ML-r2SCAN gives Se in Al at 850 K a free energy of segregation to grain boundaries of -0.87 eV.

ML-r2SCAN gives V in Ni at 900 K a free energy of segregation to grain boundaries of -0.18 eV.

ML-r2SCAN gives As in Pt at 550 K a free energy of segregation to grain boundaries of -0.72 eV.

ML-r2SCAN predicts that iridium containing dissolved carbon at 500 kelvin has a free energy of segregation to grain boundaries of -1.23 eV.

ML-r2SCAN predicts that In in Ni at 800 K has a free energy of segregation to grain boundaries of -0.73 eV.

ML-r2SCAN predicts that aluminum containing dissolved boron at 400 kelvin has a free energy of segregation to grain boundaries of -0.88 eV.

ML-r2SCAN predicts that molybdenum containing dissolved oxygen at 800 kelvin has a free energy of segregation to grain boundaries of -2.64 eV.

ML-r2SCAN predicts that Sb in Ti at 850 K has a free energy of segregation to grain boundaries of -0.30 eV.

ML-r2SCAN gives platinum containing dissolved zinc at 700 kelvin a free energy of segregation to grain boundaries of 0.02 eV.

ML-r2SCAN predicts that Ca in Cu at 500 K has a free energy of segregation to grain boundaries of -1.39 eV.

ML-r2SCAN predicts that palladium containing dissolved oxygen at 600 kelvin has a free energy of segregation to grain boundaries of -0.55 eV.

ML-r2SCAN gives Sn in W at 450 K a free energy of segregation to grain boundaries of -1.55 eV.